# Values estimated by a neural network for known or invented materials (not first-principles results)

[ML-r2SCAN] La2ZnIrPd4 (space group P4/mmm): 33 component of the elastic stiffness tensor in Voigt notation = 168 GPa
[ML-r2SCAN] Pd₁₄In₇MgNa₆Ba₃₇ (space group I4mm, #107): 33 component of the elastic stiffness tensor in Voigt notation = 27 GPa